Bi0.5La0.5ScO3/Y0.5Bi0.5Sc0.25Lu0.75O3 interface on a (001) SrSnO3 substrate by an ML model of a dielectric-dependent hybrid with spin–orbit coupling (remark: this method failed a lab check) → valence-band offset (first layer minus the second layer) -0.31 eV
TaPa2LiO8 [P2], point defect W(Ta), growth conditions giving the lowest defect formation energy by ML-r²SCAN with HSE06 band edges (remark: further charges may be stable) → defect formation energy E^f for a mid-gap Fermi level -0.53 eV